Estimated by a model fitted to DFT

## orthorhombic SrNbO₃(010) deposited on trigonal Ti₂O(011̄1)
ML-predicted r²SCAN+rVV10 results
work of separation: 2.76 J/m²

## hexagonal TaGe₂(101̄0) deposited on hexagonal Nb₃S₄(101̄0)
ML-predicted r²SCAN+rVV10 results
work of separation: 2.42 J/m²

## P21 HfZrO4(001) [ferroelectric hafnia (100)] on Pcca BiGaO3(100)
ML-predicted r²SCAN+rVV10 results
work of separation: 1.75 J/m²

## Fm-3m TiN(100) on Fm-3m CaO(100)
ML-predicted r²SCAN+rVV10 results
remark: this method failed a lab check: work of separation
work of separation: 0.69 J/m²

## Al₃Sc(111)/B-terminated ScB₂(0001)
ML-predicted r²SCAN+rVV10 results
remark: this method has passed no lab check, and failed one on pairs that react
work of separation: 4.13 J/m²

## Cd(0001)/Al-terminated Ta₂AlC(0001)
ML-predicted r²SCAN+rVV10 results
remark: this method has passed no lab check, and failed one on pairs that react
work of separation: 1.75 J/m²

## cubic Cu₃Au(111) deposited on cubic TmTl(110)
ML-predicted r²SCAN+rVV10 results
work of separation: 2.47 J/m²

## P63/mmc Ti2GaN(0001) on P4/mbm Hf3Si2(111)
ML-predicted r²SCAN+rVV10 results
work of separation: 4.29 J/m²

## Fm-3m Ac(111) on Fd-3m HfMo2(111)
ML-predicted r²SCAN+rVV10 results
work of separation: 3.04 J/m²

## cubic CuI(100) deposited on cubic NaBr(100)
ML-predicted r²SCAN+rVV10 results
work of separation: 0.26 J/m²

## hexagonal Sr(101̄1) deposited on cubic Mo(110)
ML-predicted r²SCAN+rVV10 results
work of separation: 1.98 J/m²

## Li(110)/4H-type SiC(112̄0)
ML-predicted r²SCAN+rVV10 results
remark: this method failed its lab check
work of separation: 2.43 J/m²

## rhombohedral Pd₂₀Te₇(011̄2) deposited on cubic Ge(100)
ML-predicted r²SCAN+rVV10 results
remark: this method failed a lab check: work of separation
work of separation: 2.04 J/m²

## I4/mmm In(110) on Pnma Ba3GeO(010)
ML-predicted r²SCAN+rVV10 results
remark: this method failed a lab check: work of separation
work of separation: 0.99 J/m²

## Os(0001) on MgB-ended MgB2(10−14) (aluminium diboride structure)
ML-predicted r²SCAN+rVV10 results
remark: this method has passed no lab check, and failed one on pairs that react
work of separation: 3.43 J/m²

## hexagonal Pt₂Ge(101̄0) deposited on cubic PbSe(100)
ML-predicted r²SCAN+rVV10 results
remark: this method failed a lab check: work of separation
work of separation: 1.2 J/m²